Properties predicted by machine learning for real and hypothetical materials (not first-principles results)

a Sr<sub>3</sub>Si gate electrode on a-SiO<sub>2</sub> was studied in ML-r2SCAN meta-GGA (remark: a learned potential made the glass), where its unrelaxed work of separation equals 2.76 J/m².

a largely disordered HfRu gate electrode on a-ZrO<sub>2</sub> was studied in ML-r2SCAN meta-GGA (remark: a learned potential made the glass; this method failed a lab check), where its effective work function equals 3.71 eV.

Within ML-r2SCAN+rVV10 with HSE06 band edges, Nb(110) on CaWO4(001) (scheelite structure) is found to have an electron barrier of 1.14 eV.

Within ML-r2SCAN meta-GGA, a ScPt<sub>3</sub>/Si(110) Schottky contact is found to have an interface energy of -0.26 J/m².

Al<sub>3</sub>Mg<sub>3</sub>SbSi<sub>2</sub>O<sub>14</sub> (space group P321) was studied in ML-HSE06 hybrid DFT, where its electronic permittivity equals 2.76.

Within ML-r2SCAN meta-GGA, ThY<sub>2</sub>SiON<sub>4</sub> (space group I4/mcm) is found to have an electronic permittivity of 6.64.

Within ML-r2SCAN+rVV10, Si in dilute solid solution in elemental antimony (space group R-3m) is found to have a heat of solution from its element of 0.69 eV.

In<sub>15</sub>TcGe<sub>8</sub>Si<sub>7</sub>Te (space group Cm) was studied in ML-r2SCAN meta-GGA, where its shear modulus equals 28.2 GPa.

Within ML-r2SCAN meta-GGA, In<sub>2</sub>Ti<sub>4</sub>TeP<sub>2</sub>O<sub>17</sub> (space group P-1) (temperature: 300) is found to have a mean lattice thermal conductivity with one isotope of each element at 300 K by the Boltzmann equation in r2SCAN of 1.73 W/(m K).

monolayer BiOCl on V(110) was studied in ML-r2SCAN+rVV10, where its unrelaxed work of separation equals 2.56 J/m².

a zinc monosulfide(110) slab (space group P4<sub>2</sub>/mnm) (from the bulk band edges) was studied in ML-HSE06 hybrid DFT, where its ionization energy equals 6.84 eV.

C<sub>4</sub>H<sub>14</sub>N<sub>12</sub>O<sub>2</sub> (space group P2<sub>1</sub>/c) was studied in ML-GW (G0W0@r2SCAN), where its predicted band gap equals 6.35 eV.

Within ML-r2SCAN+U, an AlPdF<sub>7</sub>(100) slab (space group C222<sub>1</sub>) is found to have an ionization energy of 9.51 eV.

LuSi on ZnO(0001) was studied in ML-r2SCAN with HSE06 band edges (remark: this method failed a lab check), where its electron barrier equals -0.54 eV.

Within ML-r2SCAN meta-GGA, TlLiSrF<sub>6</sub> (space group P4<sub>2</sub>nm) is found to have a formation energy of -2.97 eV per atom.

a HfRh<sub>3</sub>/InP(110) Schottky contact was studied in ML-r2SCAN meta-GGA, where its interface energy equals 0.00 J/m².

amorphous Ta-Si-Ti-O (cation ratio Ta:Si:Ti = 81:14:5) was studied in ML-r2SCAN meta-GGA (remark: a learned potential made the glass), where its static dielectric constant equals 15.9.

NbNaS<sub>2</sub> (space group P6<sub>3</sub>/mmc) was studied in ML-r2SCAN meta-GGA, where its electronic permittivity by r2SCAN equals 10.9.

Within ML-r2SCAN with HSE06 band edges, a Hf vacancy (V<sub>Hf</sub>) in HfBe<sub>2</sub>F<sub>8</sub> (space group P-4n2) (defect formation energy minimized over growth conditions) (remark: further charges may be stable) is found to have a formation energy with Fermi level in mid gap of 2.82 eV.

Within an ML model of a dielectric-dependent hybrid + SOC, the AgNbO<sub>3</sub>/Ba<sub>0.5</sub>Sr<sub>0.5</sub>Sn<sub>0.25</sub>Ti<sub>0.75</sub>O<sub>3</sub> heterojunction, coherently strained to (001)-oriented BiScO<sub>3</sub> (remark: this method failed a lab check) is found to have a hole barrier from the first layer into the second of 0.71 eV.

Ba3Al2CdW18O40 (space group P21/c) was studied in ML-r2SCAN meta-GGA, where its shear modulus equals 72 GPa.

AcInTcO5 (space group R3) was studied in ML-r2SCAN meta-GGA, where its hole mass equals 4.9 m_e.

amorphous Zr27Y9In60Te4 was studied in ML-r2SCAN+rVV10 (remark: a learned potential made the glass), where its Young's modulus equals 65 GPa.

Within an ML model of a dielectric-dependent hybrid + SOC, the Ca<sub>0.5</sub>Pb<sub>0.5</sub>Zr<sub>0.5</sub>Ti<sub>0.5</sub>O<sub>3</sub>/PbSnO<sub>3</sub> heterojunction, coherently strained to (001)-oriented BiInO<sub>3</sub> (remark: this method failed a lab check) is found to have an electron barrier from the first layer into the second of -0.63 eV.

PtSbTe<sub>3</sub> (space group R-3m) was studied in ML-r2SCAN meta-GGA, where its formation energy equals -0.26 eV per atom.

Within ML-r2SCAN meta-GGA, Bi<sub>3</sub>SnTiSc<sub>11</sub>C<sub>4</sub> (space group P-6m2) is found to have a predicted band gap of 0.00 eV.

Within ML-r2SCAN+rVV10, amorphous Hf63In24Si7Sn6 oxide (remark: a learned potential made the glass) is found to have a density of 8.20 g/cm³.

Within ML-r2SCAN+rVV10, 2L-CaBr<sub>2</sub> (remark: this method failed a lab check) is found to have a work of separation of 0.173 J/m².

Within ML-r2SCAN meta-GGA, the gallium–scandium anti-site defect pair in GaScO<sub>3</sub> (space group Pnma) (charge: 0) is found to have an energy to exchange two nearby atoms of 1.33 eV.

Within ML-r2SCAN meta-GGA, amorphous indium zinc tungsten oxide (In<sub>0.58</sub>Zn<sub>0.28</sub>W<sub>0.14</sub>O<sub>1.57</sub>) (remark: a learned potential made the glass) is found to have a static dielectric constant of 16.8.

A neutral Na vacancy in NaLi5O3 (space group P4/nmm) (Na-rich) was studied in ML-r2SCAN meta-GGA, where its formation energy equals 3.26 eV.

Within ML-r2SCAN meta-GGA, Sr2LaScTe5 (space group Pnma) is found to have an electronic permittivity by r2SCAN of 7.98.